The (100) surface of BaZnGeSe4 [I222] was studied in ML-r2SCAN, where its ionisation energy equals 6.02 eV. Within ML-r2SCAN, the (110) surface of NiCaPb2O6 [Fm-3m] is found to have an ionisation energy of 6.08 eV. the Ba4SnF10 (101) surface [I4/m] was studied in ML-r2SCAN, where its ionisation energy equals 6.07 eV. the ZnV2O6 (10-1) surface [C2/m] was studied in ML-r2SCAN, where its ionisation energy equals 8.06 eV. Within ML-r2SCAN, the (011) surface of Rb2PtO2 [Immm] is found to have an ionisation energy of 1.46 eV. Within ML-r2SCAN, the (010) surface of Na2LiNbO4 [P2/c] is found to have an ionisation energy of 5.47 eV. Within ML-r2SCAN+U+rVV10, the CuHfO3 (10-2) surface [C2/m] is found to have an ionisation energy of 6.35 eV. Within ML-r2SCAN+rVV10, the BeS (01-12) surface [P-3m1] is found to have an ionisation energy of 6.67 eV. Within ML-r2SCAN+rVV10, the Sr2Ge (111) surface [Fm-3m] is found to have an ionisation energy of 2.48 eV. Within ML-r2SCAN+D4, the SeO2 (010) surface [Pbcn] is found to have an ionisation energy of 8.00 eV. Within ML-r2SCAN+rVV10, the Fr3IrF6 (201) surface [C2/m] is found to have an ionisation energy of 3.42 eV. Within ML-r2SCAN, the Cs2Ca9S9BrCl (103) surface [P4/mmm] is found to have an ionisation energy of 4.62 eV. the Na3SbO4 (100) surface [I-43m] was studied in ML-r2SCAN, where its ionisation energy equals 5.18 eV. The (100) surface of Y2O2(CO3) [Cmcm] was studied in ML-r2SCAN, where its ionisation energy equals 6.09 eV. the Na3GaTe17Mo4Pt6 (51-2) surface [Cm] was studied in ML-r2SCAN+rVV10, where its ionisation energy equals 4.73 eV. the Al2O2Se (10-13) surface [P-3m1] was studied in ML-r2SCAN, where its ionisation energy equals 5.72 eV. Within ML-r2SCAN+rVV10, the As2S3 (100) surface [C2/m] is found to have an ionisation energy of 5.67 eV. Within ML-r2SCAN+rVV10, the ScAlO3 (11-20) surface [P6_3cm] is found to have an ionisation energy of 6.64 eV. the Mg2RuO3 (-213) surface [P-1] was studied in ML-r2SCAN, where its ionisation energy equals 3.28 eV. Within ML-r2SCAN+rVV10, the Na6Sn2Se7 (100) surface [C2/c] is found to have an ionisation energy of 4.96 eV. Within ML-r2SCAN+D4, the K2CaO2 (0001) surface [R-3m] is found to have an ionisation energy of 1.47 eV. Within ML-r2SCAN, the K3Ga3Sn12Si8 (111) surface [Pm-3n] is found to have an ionisation energy of 4.22 eV. Within ML-r2SCAN+D4, the double perovskite Sr2GdTaO6 (012) surface is found to have an ionisation energy of 5.50 eV. Within ML-r2SCAN, the (10-1) surface of TaBe2Sb3O12 [C2/c] is found to have an ionisation energy of 7.58 eV. Within ML-r2SCAN, the MgGe3As2S3O7 (11-1) surface [Pm] is found to have an ionisation energy of 6.13 eV. The (10-1) surface of CuNiO2 [C2/m] was studied in ML-r2SCAN, where its ionisation energy equals 4.89 eV. Within ML-r2SCAN, the Ge5TeS9 (112) surface [P-4] is found to have an ionisation energy of 5.78 eV. Within ML-r2SCAN, the MgSiO3 (10-14) surface [R-3] is found to have an ionisation energy of 7.18 eV. Within ML-r2SCAN+rVV10, the (131) surface of SrGa2Se4 [Cccm] is found to have an ionisation energy of 5.84 eV. the Cs2Cd5As4 (110) surface [Cmcm] was studied in ML-r2SCAN+rVV10, where its ionisation energy equals 3.27 eV. the CaMgSiS4 (110) surface [P4_122] was studied in ML-r2SCAN+rVV10, where its ionisation energy equals 5.76 eV. the Y3MnO6 (11-20) surface [R-3] was studied in ML-r2SCAN, where its ionisation energy equals 3.41 eV.